Estimates, from a fitted model

Per our discussion, Pm-3m CsCoBr3 has an ML-estimated dielectric constant ε_∞ of 3.26.

Per our discussion, Cr2Sn6WSe14 has an ML-estimated static relative permittivity of 19.9.